Estimates, from a fitted model

For each compound: ML-estimated fundamental band gap [eV]; ML-estimated polycrystalline bulk modulus [GPa]; ML-estimated formation enthalpy [eV/atom]
V₂Ta₂CaO₁₁ | 2.6, 80, -2.9
Ba₈Al₂Ir₀.₉₇Pt₀.₀₃O₁₄ | 0.9, 90, -2.9
LaCd₀.₆Mg₂.₄P₃ | 1.0, 60, -1.0
Cs₁.₂₅Na₀.₇₅AgBiCl₆ | 2.7, 26, -1.4
GaN₀.₉₇As₀.₀₃ | 2.9, 190, -0.70
LiBrO₃ | 5.7, 30, -0.74
Sn₄KAs₃S₁₂ | 2.0, 20, -0.50
PtB₂W₄O₁₆ | 2.4, 71, -2.1
CdP₀.₉₂As₀.₀₈Se₃ | 2.3, 34, -0.38
BaGa₁.₉₂Se₄Al₀.₀₈ | 3.0, 32, -1.3
YRbGeSe₄ | 2.2, 23, -1.3
Ga₀.₈₃₂In₀.₁₆₈As₀.₁Sb₀.₉ | 0.56, 57, -0.21
NbBaS₂H | 1.1, 57, -1.4
Pb₀.₉₂Mn₀.₀₈Te | 0.40, 40, -0.36
AgMgAsSe₃ | 1.6, 37, -0.54
K₀.₄Rb₁.₆Ba₃S₄ | 3.5, 30, -2.0